Surrogate-model predictions (not simulated directly):

orthorhombic Na2MnGe3Te2S12 in Ibam; ML-r2SCAN+SOC; conduction spin splitting 0 meV